Estimates, from a fitted model

For each compound: ML-estimated highest zone-centre phonon frequency [THz]; ML-estimated heat of formation [eV/atom]
Cs2Pt0.95Te0.05Br4 | 6.66 -1.38
RbAs4O6F | 25.4 -1.61
TlAuCl<sub>6</sub> | 11.1 -0.55
LaZnO<sub>2</sub> | 17.0 -2.80
LiMnS4 | 14.7 -0.78
Eu<sub>2</sub>Ge<sub>6</sub>Pd<sub>3</sub> | 7.30 -0.67
Sn0.25Ge0.75P | 11.1 -0.11
BiSe3Tl3 | 5.34 -0.37
Fe<sub>3</sub>TeSe<sub>2</sub>S<sub>4</sub> | 12.6 -0.40
SrZr(GeO<sub>3</sub>)<sub>3</sub> | 27.3 -2.59
Al<sub>15</sub>Cd<sub>3</sub>C<sub>9</sub>N<sub>5</sub> | 25.5 -0.56
LiNiSb | 10.1 -0.45
Mg5N4 | 21.2 -0.84
DyLa<sub>3</sub>(BO<sub>3</sub>)<sub>4</sub> | 39.0 -3.42
Mg<sub>2</sub>PO<sub>4</sub>F | 33.9 -3.18
K<sub>2</sub>ZnSiTe<sub>4</sub> | 10.7 -0.74
LaAuBr<sub>6</sub> | 6.90 -1.22
YScGe | 7.67 -0.88
K<sub>3</sub>NaH<sub>4</sub> | 20.3 -0.29
NaMgS<sub>3</sub> | 13.9 -1.10
SmMo2S2F11 | 23.4 -2.65
LiSON | 42.8 -0.83
SrGaGeH | 34.3 -0.48
Ba4CdP2IrO12 | 31.8 -2.63
Sr<sub>5</sub>CoO<sub>6</sub> | 14.6 -2.74
RbAlH<sub>4</sub> | 55.3 -0.29
K<sub>2</sub>MnSeO<sub>4</sub>F<sub>3</sub> | 27.9 -2.04
NaK2PO4 | 31.9 -2.52
La2.28Ho0.72NbO7 | 24.8 -3.62
Bi<sub>0.9</sub>Yb<sub>1.1</sub>Te<sub>3</sub> | 4.38 -0.85
Fe<sub>0.46</sub>Ga<sub>0.46</sub>O (Fm-3m, no. 225) | 17.8 -1.80
Ca<sub>0.88</sub>Eu<sub>0.12</sub>B<sub>6</sub> (Pm-3m, no. 221) | 39.1 -0.46